Machine-learning estimates, not calculations

At the ML-predicted r2SCAN level, Nb migration by the vacancy mechanism in GaN (space group P63mc) (wurtzite, on Ga's site, paired with a vacancy of Ga, charge -3) shows a migration barrier of 2.5 eV.

At the surrogate HSE06 level, the Ti-Mn pair (Ti_Hf–Mn_i) in monoclinic hafnium dioxide (space group P2_1/c) shows a binding energy (positive if they attract) (between neutral defects) of 0.69 eV.

According to ML-predicted HSE06, the Li-Li pair (Li_Si–Li_i) in alpha-quartz silicon dioxide (space group P3_221) has a binding energy (positive if they attract) (Li_Si(0) + Li_i(+1) → Li_Si–Li_i(+1)) of 1.41 eV.

According to ML-estimated HSE06, a defect pair of a vacancy on the Al sublattice and the vanadium interstitial in sapphire (aluminium oxide) has a binding energy (positive if they attract) (v_Al(-1) + vanadium_i(+3) → v_Al–vanadium_i(+2)) of 4.32 eV.

According to ML-predicted HSE06, the Ga-K pair (Ga_Si–K_i) in silicon has a binding energy (positive if they attract) (Ga_Si(-1) + K_i(+1) → Ga_Si–K_i(0)) of 0.6 eV.

At the surrogate HSE06 level, diffusion of interstitial Ti in silicon carbide (space group P6_3mc) (4H, singly positive) shows a migration barrier of 3.08 eV.